Estimated by a model fitted to DFT

formula & theory & remark & work of separation [J/m²] \\
\hline
P41212 Ti5Si4(001) on P-3m1 Co2AlSi2(11-20) & ML-estimated r2SCAN+rVV10 & - & 3.37 \\
Fd-3m La2Hf2O7(110) on P-31m BaSb2O6(10-11) & ML-estimated r2SCAN+rVV10 & - & 0.84 \\
Th(100)/t-HfO2(001) stack & ML-estimated r2SCAN+rVV10 & this method failed a lab check: work of separation & 2.23 \\
TiSb2(110)/Rh(111) stack & ML-estimated r2SCAN+rVV10 & - & 3.47 \\
Au(001) on Al-terminated Ti3AlC2(0001) & ML-estimated r2SCAN+rVV10 & this method has passed no lab check, and failed one on pairs that react & 3.15 \\
Cs2TeCl6(100)/Rb2TeCl6(100) stack & ML-estimated r2SCAN+rVV10 & - & 0.18 \\
Co2Si(001)/CsAuCl3(001) stack & ML-estimated r2SCAN+rVV10 & this method failed a lab check: work of separation & 0.43 \\
InTe(100)/Ag2BaS2(10-11) stack & ML-estimated r2SCAN+rVV10 & this method failed a lab check: work of separation & 0.51 \\
Cu3Au(111) on MgCO3(10−14) (calcite structure) & ML-estimated r2SCAN+rVV10 & this method failed a lab check: a work of adhesion's change between two substrates & 0.49 \\
I4/mcm Hf2Ge(101) on Fm-3m TiN(100) & ML-estimated r2SCAN+rVV10 & - & 1.72 \\
Ti6Ge5(010)/BaCu4S3(010) stack & ML-estimated r2SCAN+rVV10 & this method failed a lab check: work of separation & 1.18 \\
cubic GeTe(111)/IrF3(0001) stack & ML-estimated r2SCAN+rVV10 & - & 1.24 \\
Mg(0001) on PdCoO2(01−11) (delafossite structure) & ML-estimated r2SCAN+rVV10 & this method has passed no lab check, and failed one on pairs that react & 3.2 \\
P-3m1 TiTe2(0001) on Fm-3m PbS(111) & ML-estimated r2SCAN+rVV10 & this method failed a lab check: work of separation & 0.28 \\
monoclinic MoO2(100)/cubic GeTe(100) stack & ML-estimated r2SCAN+rVV10 & this method failed a lab check: work of separation & 0.58 \\
P63/mmc Co(0001) on Pm-3n Mo3Si(100) & ML-estimated r2SCAN+rVV10 & - & 4.37 \\